Properties predicted by machine learning for materials that may not exist

We ran ML-r2SCAN+U+rVV10 and HSE06 on BaO(SO3)·H2O (P-1) and found that its total (electronic + ionic) dielectric constant is 7.
When Pb3S2Se (I4/mmm) is calculated with ML-r2SCAN and r2SCAN+rVV10, the total (electronic + ionic) dielectric constant is 181.
We ran ML-r2SCAN and r2SCAN+rVV10 on Ba3H38K11Lu3Mg6 (I2_13) and found that its total (electronic + ionic) dielectric constant is 10.
We ran ML-r2SCAN meta-GGA on Ca3Al2O6 (tricalcium aluminate) (R-3c) and found that its total (electronic + ionic) dielectric constant is 13.
When ordered CaTe0.5S0.5 (P6_3/mmc) is calculated with ML-r2SCAN+rVV10, the total (electronic + ionic) dielectric constant is 12.
When AgSb2F12 (P-1) is calculated with ML-r2SCAN+rVV10 and HSE06, the total (electronic + ionic) dielectric constant is 4.8.
We ran ML-r2SCAN meta-GGA on Ag2Ga2TeSe3 (C2) and found that its total (electronic + ionic) dielectric constant is 11.
We ran ML-r2SCAN and PBEsol+U on Sr2TmBiO6 (R-3) and found that its total (electronic + ionic) dielectric constant is 21.